## Ca3LaAs3 in P213, No. 198
ML-r2SCAN results
longitudinal sound velocity: 4.68 km/s

## CuZr3O4F6 in Fm-3m, No. 225
ML-HSE06 results
reflectance R (hν < E_g): 0.084

## SmYS2 in R-3m, No. 166
ML-r2SCAN results
Young's modulus of elasticity: 124 GPa

## Cs2Li3GaTe4 in I4/mcm
ML-r²SCAN + SOC results
α (VB spin splitting): 0.0000 eV Å

## Zr6CrPd in P21/m
ML-r2SCAN results
interconnect figure of merit ρλ: 22.3 ×10⁻¹⁶ Ω m²

## Hf5Ta9Ga6H2Ir6 in P-4m2, No. 115
ML-r2SCAN results
net magnetic moment μ: 0.000 μ_B/atom

## Sc4NiSb in P21/m, No. 11
ML-r2SCAN results
density of states at the Fermi energy: 0.68 per eV per atom

## CaInBi in Cmcm, No. 63
ML-r²SCAN+rVV10 results
DOS(E_F): 0.0684 per eV per atom

## Ra4PtO6 in R-3c, No. 167
ML-r2SCAN results
m_h (∥ ab): 2.10 m₀

## orthorhombic Cu3AsS4(110) surface
ML-r2SCAN results
estimated surface gap: 0.20 eV

## Mg5AlIn2 in I-4m2, No. 119
ML-r2SCAN results
density ρ: 3.52 g/cm3

## La2InRh4As3 in P-4m2, No. 115
ML-r2SCAN results
volume per atom: 19.1 A^3/atom